NaNbO3 in R-3, interstitial H by an ML model of the study of a defect (r²SCAN, against HSE06's band edges, with one trapped carrier's self-interaction removed) (remark: further charges may be stable) -> E_f(defect) at E_F = (E_V + E_C)/2 for the most favorable chemical potentials 0.36 eV
monoclinic Rb2Ce2US6 in C2/m, no. 12, yttrium substituting for cerium (Y_Ce), in the growth limit that most favours this defect by ML-r²SCAN+rVV10 with HSE06 band edges (remark: further charges may be stable) -> formation energy with the Fermi level at midgap 0.49 eV
monoclinic Zn3Te2Se in Cc, no. 9, bismuth substituting for tellurium (Bi_Te), in the growth limit that most favours this defect by ML-r²SCAN+rVV10 with HSE06 band edges (remark: further charges may be stable) -> formation energy with the Fermi level at midgap 0.99 eV
tetragonal zirconium silicate in I41/a, no. 88, antisite silicon on the zirconium sublattice (Si_Zr), in the growth limit that most favours this defect by ML-r²SCAN with HSE06 band edges (remark: further charges may be stable) -> formation energy with the Fermi level at midgap 4.03 eV
Ba2AlSbO6 in C2/m, O vacancy, in the growth that favours it most by ML-r²SCAN with HSE06 band edges (remark: further charges may be stable) -> formation energy with the Fermi level at midgap 0.88 eV
Ca2V2O7 in C2/m, F on O's site, in the growth that favours it most by ML-r²SCAN with HSE06 band edges (remark: further charges may be stable) -> formation energy with the Fermi level at midgap 0.12 eV
monoclinic CsDyMo2O8 in P2/c, no. 13, niobium substituting for molybdenum (Nb_Mo) by an ML model of the study of a defect (r²SCAN, against HSE06's band edges) (remark: further charges may be stable) -> E_f(defect) at E_F = (E_V + E_C)/2 for the most favorable chemical potentials 1.77 eV
rhombohedral platinum disulfide in R-3m, no. 166, chlorine substituting for sulfur (Cl_S), in the growth limit that most favours this defect by ML-r²SCAN+rVV10 with HSE06 band edges (remark: further charges may be stable) -> formation energy with the Fermi level at midgap 1.15 eV